Surrogate-model predictions

Ni₂In₃(01-11)/InSb(100); ML-r2SCAN+rVV10 (remark: this method failed a lab check: work of separation); work of separation W_sep 1.51 J/m²
Cmc21 Al4CO4(010) on Pnma Mg2SiO4(100); ML-r2SCAN+rVV10; work of separation W_sep 0.84 J/m²
BaS(100)/Ho₂O₂Se(0001); ML-r2SCAN+rVV10; work of separation W_sep 0.49 J/m²
Cr(100)/Ba₃In₂O₆(001); ML-r2SCAN+rVV10 (remark: this method failed a lab check: work of separation); work of separation W_sep 1.29 J/m²
I-42d SiO2(100) on R-3 CaMgC2O6(10-14); ML-r2SCAN+rVV10; work of separation W_sep 1.71 J/m²
CoB(110)/YPt₃(100); ML-r2SCAN+rVV10; work of separation W_sep 4.27 J/m²
Ce(111) coating on monazite-structured LaPO₄(010); ML-r2SCAN+rVV10 (remark: this method failed a lab check: a work of adhesion's change between two substrates); work of separation W_sep 0.99 J/m²
PdSi(011)/body-centered cubic W(100); ML-r2SCAN+rVV10; work of separation W_sep 4.27 J/m²
TaTe₄(110)/TbMg(110); ML-r2SCAN+rVV10; work of separation W_sep 1.73 J/m²
HfRu(100)/GeS(100); ML-r2SCAN+rVV10 (remark: this method failed a lab check: work of separation); work of separation W_sep 2.68 J/m²
body-centered cubic W(110)/PdF₄(010); ML-r2SCAN+rVV10 (remark: this method failed a lab check: work of separation); work of separation W_sep 5.92 J/m²
Pt₂Si(112)/ScGe(111); ML-r2SCAN+rVV10; work of separation W_sep 2.53 J/m²
ZnAl₂S₄(110)/CrSBr(001); ML-r2SCAN+rVV10; work of separation W_sep 0.2 J/m²
Ba₂CaWO₆(110)/CaNb₂O₄(100); ML-r2SCAN+rVV10; work of separation W_sep 1.55 J/m²
Au(110)/CoGa₃(100); ML-r2SCAN+rVV10; work of separation W_sep 2.55 J/m²
TiGe₂(010)/YbPd(111); ML-r2SCAN+rVV10; work of separation W_sep 2.92 J/m²